# ML estimates for possibly hypothetical materials (not simulated directly)

- TiSeO3F2 in P21/m: ML-r2SCAN+rVV10 estimated least direct gap 3.34 eV
- AgAlCd2Te4 in I-42m: ML-HSE06 estimated least direct gap 1.82 eV
- CdNi3V2O8(OH)2 in R-3m: ML-r2SCAN+U estimated least direct gap 2.75 eV
- Co2GeO5 in Imma: ML-r2SCAN+rVV10 estimated least direct gap 1.23 eV
- BaCuO5Ti in C2/c: ML-HSE06 estimated least direct gap 1.52 eV
- GeLi2O4Zn in Pc: ML-HSE06 estimated least direct gap 5.15 eV
- AlCoO3 in I-4m2: ML-HSE06 estimated least direct gap 3.57 eV
- Ba3S6V in Cmc21: ML-HSE06 estimated least direct gap 1.23 eV